Estimated by a model fitted to DFT

estimated hybrid DFT (HSE06) predicts that the complex formed by In substituting for Al and Zn substituting for Al in corundum (Al₂O₃) (remark: shallow levels aren't counted) has a transition level above valence band (-1/-3) of 8.08 eV.